Rough figures, taken from calculations and perturbed at random

When a single Zn atom replacing Ga next to one N atom in place of a host O atom in crystalline InGaZnO4, with Ga and Zn ordered in rows is calculated with approximate HSE06, the binding energy (positive if they attract) (N_O(-1) + Zn_Ga(-1) → N_O–Zn_Ga(-2)) is -0.13 eV.

We ran approximate HSE06 on the S_Si-Te_Si pair in diamond cubic Si and found that its stabilization energy of the pair in S_Si(+1) + Te_Si(+1) → S_Si–Te_Si(+2) is 1.86 eV.

When the B_Si-O_i complex in β-Si3N4 is calculated with approximate HSE06 (remark: B_Si–O_i(0) can rearrange into a lower defect; B_Si–O_i can rearrange into a lower defect), the binding energy, neutral complex from neutral partners is 1.62 eV.

We ran approximate r2SCAN on vacancy-mediated Zr diffusion in Ti (P63/mmc) (hcp, on Ti's site, paired with a vacancy of Ti) and found that its migration barrier (in all three dimensions) is 0.85 eV.

We ran approximate HSE06 on a vacant N site in cubic BN (remark: v_N can rearrange into a lower defect) and found that its +1/0 thermodynamic level (from VBM) is 4.65 eV.

We ran approximate HSE06 on Cl on the O site paired with a O vacancy with charge +1 in BeO (P63mc) (wurtzite) (remark: At the highest saddle the closed shell isn't the lowest electronic state) and found that its migration energy (within the (0 0 1) plane) is 5.14 eV.

We ran approximate HSE06 on the Ge_Si-V_O complex in α-quartz SiO2 and found that its binding energy associated with Ge_Si(0) + v_O(0) → Ge_Si–v_O(0) is 1.27 eV.

When C on P's site next to Mg on In's site in ZB InP is calculated with approximate HSE06, the pair binding energy at total charge -2 is -0.35 eV.

When Cd replacing a Ga atom next to Zn substituting for Ga in cubic GaP is calculated with approximate HSE06, the position of the 0/-1 level above the VBM is -0.17 eV.

When Hf vacancy in hafnon, HfSiO4 is calculated with approximate HSE06 (remark: v_Hf(-4) may not be converged), the ε(-2/-4) referenced to the valence band edge is 2.27 eV.

When C_i with charge -2 in AlN (wurtzite) is calculated with approximate r2SCAN (remark: In r2SCAN a form with the displaced host atom further from the guest, or the host further rearranged, lies up to 0.1 eV below the lowest compact form), the migration barrier (in all three dimensions) is 1.71 eV.

When C in place of one O atom next to S at an O site in monoclinic HfO2 (P21/c) is calculated with approximate HSE06 (remark: a level of C_O–S_O may be missing), the energy gain upon C_O(+2) + S_O(0) → C_O–S_O(+2) is 2.04 eV.

When substitutional Al on the C sublattice paired with a missing C atom in diamond is calculated with approximate HSE06 (remark: Al_C–v_C(-3) may not be converged), the position of the -2/-3 level above the VBM is 3.41 eV.

We ran approximate HSE06 on one Sn atom in place of a host Ga atom as a nearest neighbour of Li occupying one Ga site in β-Ga2O3 and found that its energy released by the reaction Li_Ga(+1) + Sn_Ga(+1) → Li_Ga–Sn_Ga(+2) is 0.09 eV.

When W on the Hf sublattice and La on the Zr sublattice side by side in HfZrO4 (Pc) (an ordered alloy) is calculated with approximate HSE06, the binding energy of the complex formed via La_Zr(-1) + W_Hf(+1) → La_Zr–W_Hf(0) is 0.4 eV.

When the nearest-neighbour pair of the Cu-on-Ga substitution and Mg substituting for Ga in ZB GaAs is calculated with approximate HSE06, the binding energy of the pair in charge state -1 is 0.22 eV.